NaAmW₂O₈ [#82], at 300 kelvin
functional: ML-r2SCAN
isotopically pure lattice thermal conductivity: 2.12 W/(m K)